Estimated by a model fitted to DFT

surrogate r²SCAN+rVV10 run on cubic CuAu₃ (111)/monoclinic MgWO₄ (110) (remark: this method failed a lab check: work of separation) finished: interfacial work of separation = 0.61 J/m2
surrogate r²SCAN+rVV10 run on Ba (110) bonded to Ti-ended TiB₂ (0001) (remark: this method has passed no lab check, and failed one on pairs that react) finished: interfacial work of separation = 1.98 J/m2
surrogate r²SCAN+rVV10 run on tetragonal Nb₅Si₃ (110)/hexagonal NiAs (10-10) finished: interfacial work of separation = 3.23 J/m2
surrogate r²SCAN+rVV10 run on trigonal Ag₂F (01-11)/cubic TaRuSb (110) (remark: this method failed a lab check: work of separation) finished: interfacial work of separation = 2.23 J/m2
surrogate r²SCAN+rVV10 run on orthorhombic V₂C (010)/rhombohedral ZnTiO₃ (0001) (remark: this method failed a lab check: work of separation) finished: interfacial work of separation = 2.32 J/m2
surrogate r²SCAN+rVV10 run on cubic YPt₂ (110)/rhombohedral Ca₂PI (10-14) (remark: this method failed a lab check: work of separation) finished: interfacial work of separation = 1.56 J/m2
surrogate r²SCAN+rVV10 run on I4/m Nb5Se4(100) on P63/mmc Ti(10-11) finished: interfacial work of separation = 2.14 J/m2
surrogate r²SCAN+rVV10 run on hexagonal TiB₂ (0001)/hexagonal LiNbO₂ (0001) (remark: this method failed a lab check: work of separation) finished: interfacial work of separation = 1.76 J/m2
surrogate r²SCAN+rVV10 run on Pm-3m YbHg(110) on Fd-3m Bi2Sn2O7(110) (remark: this method failed a lab check: work of separation) finished: interfacial work of separation = 2.36 J/m2
surrogate r²SCAN+rVV10 run on cubic Ta (100)/orthorhombic CaTi₂O₄ (001) finished: interfacial work of separation = 2.5 J/m2
surrogate r²SCAN+rVV10 run on cubic TiRu (111)/cubic HoRh (111) finished: interfacial work of separation = 4.07 J/m2
surrogate r²SCAN+rVV10 run on TaN (10-11) [P-62m]/rhombohedral NiS (11-20) finished: interfacial work of separation = 2.29 J/m2
surrogate r²SCAN+rVV10 run on trigonal Ta₂C (10-10)/rhombohedral TlErS₂ (0001) (remark: this method failed a lab check: work of separation) finished: interfacial work of separation = 1.74 J/m2
surrogate r²SCAN+rVV10 run on tetragonal FeNi (001)/trigonal Ta₂N (11-2-1) finished: interfacial work of separation = 4.26 J/m2
surrogate r²SCAN+rVV10 run on P63/mmc LaSeF(0001) on Fd-3m Ge(111) finished: interfacial work of separation = 0.91 J/m2
surrogate r²SCAN+rVV10 run on cubic NiAl (110)/hexagonal Nb₄AlC₃ (0001) finished: interfacial work of separation = 4.13 J/m2